Surrogate-model predictions

sodium pentasulfide (001) [Pnma] on top of lanthanum stannate (100) [Fd-3m] by ML-r²SCAN+rVV10 => work of separation 1.1 J/m2
Pm-3m SrTiO3(100) on Fm-3m Rb2S(110) by ML-r²SCAN+rVV10 => work of separation 0.9 J/m2
platinum(001)–rhenium diboride (10−10) interface by ML-r²SCAN+rVV10 (remark: this method has passed no lab check, and failed one on pairs that react) => work of separation 5.3 J/m2
YCo5(0001) [P6/mmm] on top of dysprosium dihydride (111) [Fm-3m] by ML-r²SCAN+rVV10 => work of separation 2.6 J/m2
AlInAs2(001) [P-4m2] [zincblende (100)] on top of Sr3As4(110) [Fdd2] by ML-r²SCAN+rVV10 => work of separation 0.9 J/m2
Nb21S8(110) [I4/m] on top of zirconium nitride (100) [Fm-3m] by ML-r²SCAN+rVV10 => work of separation 3.8 J/m2
Fm-3m Co(111) on P4/mbm Nb3B2(110) by ML-r²SCAN+rVV10 => work of separation 4.8 J/m2
Hf3AlN(001) [Cmcm] on top of zirconium digermanide (021) [Cmcm] by ML-r²SCAN+rVV10 => work of separation 2.8 J/m2
calcium pyrotantalate (100) [Fd-3m] on top of cadmium diphosphide (100) [Pna21] by ML-r²SCAN+rVV10 => work of separation 0.8 J/m2
P-3m1 Ti2O(0001) on C2/m Ni3Sn4(20-1) by ML-r²SCAN+rVV10 => work of separation 3.6 J/m2
CuAu(001) [P4/mmm] on top of ditungsten boride (101) [I4/mcm] by ML-r²SCAN+rVV10 => work of separation 4.6 J/m2
LiGa(111) [Fd-3m] on top of strontium(0001) [P63/mmc] by ML-r²SCAN+rVV10 => work of separation 1.2 J/m2
CuAu(001) [P4/mmm] on top of SmRh(111) [Pm-3m] by ML-r²SCAN+rVV10 => work of separation 3.4 J/m2
Im-3m Nb(110) on Pnnm RuP2(010) by ML-r²SCAN+rVV10 (remark: this method failed a lab check: work of separation) => work of separation 3.9 J/m2
Sc3InN(111) [Pm-3m] on top of sodium sulfide (111) [Fm-3m] by ML-r²SCAN+rVV10 (remark: this method failed a lab check: work of separation) => work of separation 0.8 J/m2
cadmium fluoride (111) [Fm-3m] on top of potassium magnesium fluoride (100) [Pm-3m] by ML-r²SCAN+rVV10 => work of separation 0.6 J/m2